Formula & Symmetry & Functional & Re ε$_r$ at 633 nm wavelength \\
\hline
Zn3MgFe4O12 & Im-3 & ML-r2SCAN+U & 4.5 \\